Machine-learning estimates, not calculations

Formula, Method, Remark, W_sep [J/m²]
CoSi(111) (P213)/SrSn2As2(0001) (R-3m) junction, ML-predicted r2SCAN+rVV10, -, 1.6
CaAg(111) (Cmcm)/PtCoO2(0001) (R-3m) junction, ML-predicted r2SCAN+rVV10, -, 4.1
La(001)/calcite-structured CaCO3(10−14) interface, ML-predicted r2SCAN+rVV10, this method failed a lab check: a work of adhesion's change between two substrates, 0.6
CuZn(110)/ZrO2(100) (polar orthorhombic hafnia type) interface, ML-predicted r2SCAN+rVV10, this method failed a lab check: a work of adhesion's change between two substrates, 1
P4/mmm TiAl(001) on Cmcm CaTi2O4(010), ML-predicted r2SCAN+rVV10, -, 3.6
MoN(10-10) (P63mc)/BaWO4(001) (I41/a) junction, ML-predicted r2SCAN+rVV10, this method failed a lab check: work of separation, 1.4
Ir2Si(001) (Pnma)/VB2(10-12) (P6/mmm) junction, ML-predicted r2SCAN+rVV10, -, 4.4
Pd(001) on TiAl-ended Ti3AlN(111) (antiperovskite structure), ML-predicted r2SCAN+rVV10, "this method has passed no lab check, and failed one on pairs that react", 5.2
NbSb2(20-1) (C2/m)/Pd(110) (Fm-3m) junction, ML-predicted r2SCAN+rVV10, -, 3
Be2C(111) (Fm-3m)/AgGaSe2(103) (I-42d) junction, ML-predicted r2SCAN+rVV10, -, 0.6
Pm-3m HfRu(110) on P-31c Ti3O(10-10), ML-predicted r2SCAN+rVV10, -, 3.7
Im-3m Li(100) on P2/c MgWO4(110), ML-predicted r2SCAN+rVV10, this method failed a lab check: work of separation, 1.7
Ti(0001) (P63/mmc)/Ga2O3(100) (C2/m) junction, ML-predicted r2SCAN+rVV10, this method failed a lab check: work of separation, 2.7
CoPt(100) (P4/mmm)/Cu3Sn(100) (Pmmn) junction, ML-predicted r2SCAN+rVV10, -, 3.2
Cu(100) (Fm-3m)/Cs2Se3(010) (Cmc21) junction, ML-predicted r2SCAN+rVV10, this method failed a lab check: work of separation, 1.1
Bi(01-12) (R-3m)/MgWO4(010) (P2/c) junction, ML-predicted r2SCAN+rVV10, this method failed a lab check: work of separation, 0.3
TiO(201) (C2/m)/Tl(10-11) (P63/mmc) junction, ML-predicted r2SCAN+rVV10, -, 1.4
Zr5Si3(10-10) (P63/mcm)/YSi2(10-10) (P6/mmm) junction, ML-predicted r2SCAN+rVV10, -, 3.3
MgH2(100) (P42/mnm)/Ca4As2O(001) (I4/mmm) junction, ML-predicted r2SCAN+rVV10, -, 0.8
P6/mmm CoSn(0001) on P-3m1 HfTe2(0001), ML-predicted r2SCAN+rVV10, -, 0.9
Pd4S(100) (P-421c)/HfH2(112) (I4/mmm) junction, ML-predicted r2SCAN+rVV10, -, 3.9
Ta2GaC(0001) (P63/mmc)/La2O2S(0001) (P-3m1) junction, ML-predicted r2SCAN+rVV10, this method failed a lab check: work of separation, 1.7
NdTe(100) (Fm-3m)/V2GaC(0001) (P63/mmc) junction, ML-predicted r2SCAN+rVV10, -, 2.3
HfH2(101) (I4/mmm)/BaMg2As2(0001) (P-3m1) junction, ML-predicted r2SCAN+rVV10, this method failed a lab check: work of separation, 0.9